Estimates, from a fitted model

Columns: ML-estimated static dielectric constant; ML-estimated bandgap [eV]; ML-estimated mean atomic volume [Å³]; ML-estimated highest phonon frequency [cm⁻¹]; ML-estimated thermal conductivity [W/(m K)]
LiCdInO3 = 15.8, 3.40, 11.82, 569, 4.03
Ca2Er2Nb4Sn2O19 = 19.9, 4.10, 12.31, 830, 1.61
Ag4TiRuO6 (C2/m) = 20.8, 1.18, 12.88, 687, 1.35
Ba4NdB3O10 = 12.3, 5.29, 15.49, 1285, 1.43
SrZr(GeO3)3 = 9.9, 5.16, 14.39, 911, 2.20
Mg0.92Zn0.08V2O6 = 11.4, 2.38, 11.80, 990, 3.87
Ba4Ti5Si4O22 = 40.5, 3.52, 12.94, 1075, 2.02
SH6CCs3O4 = 6.5, 4.08, 16.57, 3046, 0.74
Cs4Mo5H4Si2O23 (C2) = 8.3, 3.59, 15.89, 1805, 1.13
Ba3MgP2O9 = 11.7, 6.91, 13.97, 1033, 2.47
Cs2Ba3(V2O7)2 = 10.4, 3.10, 18.53, 950, 1.33
BHgO6Zr2 = 20.7, 3.87, 12.30, 1167, 2.39
Sc0.96Ga0.04H11I2O6 = 6.2, 3.86, 12.85, 3226, 1.42
CaCu3Sn4O12 = 18.1, 2.36, 10.98, 711, 4.39
LiClO3 = 5.7, 8.09, 12.67, 997, 1.71
NiZr2O5 = 20.1, 3.33, 11.46, 759, 4.06
TaNdHfO6 = 29.4, 4.23, 13.12, 842, 2.58
GeBr0.8I1.2 = 21.6, 2.53, 32.5, 198, 0.92
Ta2Li2TeO9 (Cc) = 22.4, 3.93, 11.15, 909, 2.44
CaTi2O5 = 36.2, 3.33, 12.05, 855, 3.79
Dy3Cr2S7 = 17.1, 1.19, 20.0, 382, 1.67
Fe2O4Tl3 = 22.8, 1.66, 17.52, 612, 2.46
ErC2F11 = 3.54, 10.52, 13.83, 1287, 1.89
PbMo0.45W0.55O4 = 27.0, 3.63, 14.92, 942, 1.44
BGeLiS4 = 7.9, 3.29, 19.49, 657, 3.63
Mg0.3Mn1.7SiO4 = 9.6, 5.13, 11.35, 968, 2.67
YbCuO3 = 22.8, 1.48, 11.19, 629, 4.72
K3As5O14 = 8.1, 4.13, 14.07, 988, 3.22
OGe = 14.2, 1.97, 15.04, 571, 6.4
Pr2PdNiO6 = 17.2, 1.32, 12.01, 615, 2.96
CsGaF4 = 7.1, 8.10, 16.83, 594, 1.65
Li3SbB0.0502Al0.0088O4.089 = 10.6, 4.61, 9.47, 774, 3.51